# ML estimates for materials that may not exist

compound  symmetry  method  remark  result
In0.8125Ga0.1875As0.6875P0.3125/Cd0.875Mg0.125S0.1875Te0.8125 interface on InP(001)  -  ML-HSE06 + SOC  this method failed a lab check  VBO (In0.8125Ga0.1875As0.6875P0.3125 relative to Cd0.875Mg0.125S0.1875Te0.8125) -0.17 eV
ZnCoV4O12  #5  ML-r2SCAN+U, with HSE06's ε∞  -  static dielectric constant κ 9.0